Note: every value here is a machine-learned estimate of the named method's result; none was calculated or measured. Some random noise has been added.

Turning to the Au_W substitutional defect and the Si-on-W substitution in adjacent positions in the monolayer WS2 lattice, the surrogate HSE06 neutral-pair binding energy amounts to 1.8 eV.
The binding energy (separated minus paired, all defects neutral) for one W atom in an interstitial position immediately neighbouring the F interstitial in hexagonal La2O3, according to surrogate HSE06, is 3.9 eV.
Within the surrogate HSE06 approximation, the neutral binding energy (referenced to the two isolated neutral defects, positive if pairing is favoured) for the 1NN complex of interstitial O with the Cu_i defect in HfSiO4 (I41/amd) takes the value 2.87 eV.
Question: For LaAlO3 containing interstitial Ru and one Ag atom in place of a host La atom as nearest neighbours, what is the association energy (energy released on pairing, with all species neutral) in surrogate HSE06? Answer: 5.33 eV.
The surrogate HSE06 data give the neutral complex binding energy for a complex of an extra Na atom between lattice sites and an extra Cl atom between lattice sites at nearest-neighbour separation in bixbyite Sc2O3 as 4.2 eV.
The predicted defect-pair binding energy for the first-neighbour pair formed by Cr occupying one B site and the S-on-N substitution in BN (P63/mmc) (remark: all defects neutral), using surrogate HSE06, is 2.2 eV.
At the surrogate HSE06 level, the neutral-state binding energy for the Se_O substitutional defect directly beside Cd occupying one Be site in wurtzite BeO is 0.1 eV.
Going by surrogate HSE06, the binding energy for the 1NN complex of one Li atom adsorbed on the sheet with the F adatom in monolayer MoSe2 (remark: all defects neutral) should be about 3.40 eV.
